Estimates for ideal, clean interfaces

compound	functional	remark	work of separation [J/m²]
film of HoMg(100) (Pm-3m) on VB2(10-12) (P6/mmm)	estimated r2SCAN+rVV10	-	3.8
film of VB(010) (Cmcm) on LaSeF(10-10) (P63/mmc)	estimated r2SCAN+rVV10	this method failed a lab check: work of separation	0.9